Q: What does ML-r2SCAN give for LuCr4Si2 [Pnnm, no. 58]?
A: The magnetisation is 0.005 T.

Task: estimate the ML-r2SCAN result for τ-boride U2Co21B6.
Answer: magnetisation 0.884 T

Q: What does ML-r2SCAN+U give for Ac3CuSi2O9 [P-3m1, no. 164]?
A: The magnetisation is 0.001 T.

Q: What does ML-r2SCAN give for Ni15ZnAl4 [P4/mmm, no. 123]?
A: The magnetisation is 0.286 T.

Q: What does ML-r2SCAN give for Ti2Ni2AlC3 [P63/mmc, no. 194]?
A: The magnetisation is 0.025 T.

Q: What does ML-r2SCAN give for Ni2Cu3 [I4/mmm, no. 139]?
A: The magnetisation is 0.137 T.

Task: estimate the ML-r2SCAN result for V8Co2Sn [C2/m, no. 12].
Answer: magnetisation 0.034 T

Task: estimate the ML-r2SCAN result for Sm9Lu3V2Ga [Cmcm, no. 63] (remark: 4f moments left out).
Answer: magnetisation 0.004 T

Q: What does ML-r2SCAN+U give for Fe4BP4O17 [P21/m, no. 11]?
A: The magnetisation is 0.008 T.

Task: estimate the ML-r2SCAN result for HfZr4Ru5 [P4/mmm, no. 123].
Answer: magnetisation 0.022 T

Q: What does ML-r2SCAN give for Al3Fe6Pd [P1, no. 1]?
A: The magnetisation is 1.393 T.

Task: estimate the ML-r2SCAN result for Mn5SeGe6 [P2/m, no. 10].
Answer: magnetisation 0.272 T

Task: estimate the ML-HSEsol result for Np5Ba2VBr16 [Cm, no. 8].
Answer: magnetisation 0.255 T

Task: estimate the ML-r2SCAN+U result for NaLaCuTcO6 [P3m1].
Answer: magnetisation 0.010 T

Q: What does ML-r2SCAN+U give for MgNiTiO4 [P41, no. 76]?
A: The magnetisation is 0.005 T.

Task: estimate the ML-r2SCAN result for Mn6ZnGe6 [P6/mmm, no. 191].
Answer: magnetisation 0.881 T